Predictions of a model fitted to DFT for possibly hypothetical materials (not first-principles results):

With ML-DFT (r2SCAN), we obtain for As2Ni4Ga3Ge (space group No. 115) a plasma frequency of 5.1 eV.
Calculations on amorphous Al81La15Mo4 oxynitride with 27% N with ML-r²SCAN+rVV10 (remark: a learned potential made the glass) yield a formation energy of -2.7 eV/atom.
With ML-BEEF-vdW, on RPBE's structures, we obtain for Al8Zr3Sc (0001) (space group No. 160) an adsorption energy of OH by BEEF-vdW of -1.6 eV.
With ML-HSE06+D3, we obtain for Zr2SiSe (space group No. 194) a predicted band gap of 0.0 eV.
With ML-r²SCAN+U, we obtain for CoPO4 (space group No. 113) a hole mass of 3.2 m_e.
Calculations on Tl(0001) on WO3(001) (monoclinic tungsten trioxide structure) with ML-r²SCAN+rVV10 (remark: this method failed a lab check) yield a work of separation of 0.7 J/m².
Calculations on MnK3N2 (space group No. 217) with ML-DFT (r2SCAN) yield a formation energy of -0.1 eV/atom.
With ML-r²SCAN with HSE06 band edges, we obtain for interstitial N in YScGa14N16 (space group P212121) (in the growth that favours it most) (remark: further charges may be stable) a formation energy with Fermi level in mid gap of 4.0 eV.
Calculations on C2/c LaNbO4(110) on I4/mmm Bi2O2Te(103) with ML-r²SCAN+rVV10 with HSE06 band edges yield a valence offset (film less substrate) of -2.4 eV.
With ML-DFT (r2SCAN), we obtain for RhSi3 on an a-SiO2 substrate (remark: a learned potential made the glass) a unrelaxed work of separation of 0.6 J/m².
With ML-r²SCAN with HSE06's shift, we obtain for melt-quenched amorphous Al0.74Zr0.26O1.63 (remark: a learned potential made the glass; this method failed a lab check) a predicted Tauc gap of 5.5 eV.
Calculations on NbLaO4 (space group No. 70) with ML-DFT (r2SCAN) yield a shear modulus of 30 GPa.
With ML-r²SCAN+U, we obtain for Sr4C4S9O3 (space group No. 17) (remark: without LO-TO splitting) a highest zone-center phonon frequency of 1651 cm-1.
With ML-DFT (r2SCAN), we obtain for BaPtY (space group P213) a formation energy of -0.8 eV/atom.
With ML-DFT (r2SCAN), we obtain for SnZn3TbCa2 (space group No. 3) (remark: 4f levels left out) a predicted band gap of 0.0 eV.
With ML-DFT (r2SCAN), we obtain for ZrLa12Sc3 (space group No. 12) a plasma frequency of 2.3 eV.